ML estimates for materials that may not exist:

ML-r2SCAN gives SrY2Si2Sn2 [P2/m] an elastic constant (C13) of 32 GPa.
ML-r2SCAN gives AlTa3N6 [Ibca] an elastic constant (C13) of 168 GPa.
ML-r2SCAN predicts that Y2TiRh4As4 [Pm] has an elastic constant (C13) of 108 GPa.
ML-r2SCAN predicts that Hf6OP2 [P-31m] has an elastic constant (C13) of 112 GPa.
ML-r²SCAN+U predicts that V3In2SnO6 [R-3m] has an elastic constant (C13) of 56 GPa.
ML-r2SCAN predicts that ScInSn [P-62m] has an elastic constant (C13) of 48 GPa.
ML-r2SCAN gives Na4Li5(BO3)3 [C2/c] an elastic constant (C13) of 45 GPa.
ML-r2SCAN predicts that Mg8V2Zn5Ga2Cu2 [R3m] has an elastic constant (C13) of 32 GPa.
ML-r2SCAN gives TaNi5Mg4 [P4/mmm] an elastic constant (C13) of 102 GPa.
ML-r2SCAN gives Mg4NiSn3 [P4/mmm] an elastic constant (C13) of 43 GPa.
ML-r²SCAN+rVV10 gives CaZrSi2O7 [C2] an elastic constant (C13) of 111 GPa.
ML-r2SCAN predicts that HfTiO4 [I4_1/a] has an elastic constant (C13) of 138 GPa.